# A fitted model's guesses for known or invented materials

At the ML-RPBE level, Be5Pt2Ni4 (114) (#107) shows an adsorption energy of N by RPBE of -0.6 eV.
According to an ML model of the study of adsorption in HSE06 (starting from r2SCAN+rVV10's structures), Ti2CaC3 (010) (#71) has an adsorption energy of O by HSE06 of -1.8 eV.